These calculated values have been blurred a little, so none is exact

| Formula | Space group | System | Theory | Remark | Result |
|---|---|---|---|---|---|
| 4H-SiC | P63mc | Ga_Si-Ti_Si pair | approximate HSE06 | - | binding energy (Fermi level at the conduction band's bottom) 0.17 eV |
| bixbyite Sc2O3 | - | 1NN complex of one Zr atom in place of a host Sc atom with a single Sc vacancy | approximate HSE06 | - | binding energy (Fermi level at the conduction band's bottom) 0.17 eV |
| wurtzite AlN | - | first-neighbour pair formed by a single H interstitial and O occupying one N site | approximate HSE06 | - | binding energy of the complex formed via O_N(+1) + H_i(-1) → O_N–H_i(0) 0.88 eV |
| theta-Al2O3 | - | nearest-neighbour pair of Si substituting for Al and a single Mg atom replacing Al | approximate HSE06 | - | binding energy for Mg_Al(0) + Si_Al(+1) → Mg_Al–Si_Al(+1) -0.02 eV |
| monoclinic ZrO2 | - | Nb_Zr-H_i complex | approximate HSE06 | - | equilibrium binding energy at mid-gap 0.16 eV |
| zinc-blende InP | F-43m | Be_In-P_In complex | approximate HSE06 | - | binding energy (positive if they attract) (Be_In(-1) + P_In(0) → Be_In–P_In(-1)) -0.12 eV |
| SiGe, ordered as zinc blende (the real alloy is random) | - | nearest-neighbour configuration of P on the Ge sublattice and an empty Ge lattice site | approximate HSE06 | P_Ge–v_Ge(0) can rearrange into a lower defect; P_Ge–v_Ge can rearrange into a lower defect; v_Ge(-1) can rearrange into a lower defect | binding energy (positive if they attract) (P_Ge(+1) + v_Ge(-1) → P_Ge–v_Ge(0)) 0.46 eV |
| monoclinic HfO2 | - | C on O's site next to C on O's site | approximate HSE06 | a level of C_O–C_O may be missing | binding energy (positive if they attract) (C_O(-2) + C_O(+1) → C_O–C_O(-1)) 4.04 eV |
| HfZrO4 | Pc | La_Zr-W_Hf complex, an ordered alloy | approximate HSE06 | - | pair binding energy (La_Zr(-1) + W_Hf(+1) → La_Zr–W_Hf(0)) 0.64 eV |
| 2H-MoS2 | P63/mmc | substitutional N on the S site next to a single Mo vacancy | approximate HSE06 | the host may rearrange around N_S–v_Mo(-2); N_S–v_Mo can rearrange into a lower defect | fixed-charge binding energy (q = -2) -0.01 eV |
| β-Si3N4 | - | Ge_Si substitution paired with an oxygen atom at an interstitial site | approximate HSE06 | the host may rearrange around Ge_Si–O_i(-2); the host may rearrange around O_i(-2) | defect-pair binding energy for Ge_Si(0) + O_i(-2) → Ge_Si–O_i(-2) 0.42 eV |
| rhombohedral LaAlO3 | - | N on O's site next to Sr on La's site | approximate HSE06 | - | binding energy (positive if they attract) (N_O(-1) + Sr_La(-1) → N_O–Sr_La(-2)) -0.37 eV |
| anatase TiO2 | - | Y on Ti's site next to a vacancy of O | approximate HSE06 | the host may rearrange around Y_Ti(+1) | binding energy (positive if they attract) (Fermi level at the host's own trapped hole's level) -0.39 eV |
| hexagonal La2O3 | - | Sr on La's site next to Y on La's site | approximate HSE06 | - | binding energy (positive if they attract) (Sr_La(-1) + Y_La(0) → Sr_La–Y_La(-1)) 0.21 eV |
| crystalline InGaZnO4, with Ga and Zn ordered in rows | - | W_In-H_i pair | approximate HSE06 | - | binding energy for W_In(+1) + H_i(+1) → W_In–H_i(+2) 0.42 eV |
| α-quartz SiO2 | - | nearest-neighbour pair of one F atom in an interstitial position and S occupying one O site | approximate HSE06 | S_O–F_i(+3) can rearrange into a lower defect; S_O–F_i(+3) may not be converged; the host may rearrange around S_O–F_i(+3); S_O(+2) may not be converged; the host may rearrange around S_O(+2); F_i(+1) can rearrange into a lower defect; F_i can rearrange into a lower defect | binding energy (positive if they attract) (S_O(+2) + F_i(+1) → S_O–F_i(+3)) 2.06 eV |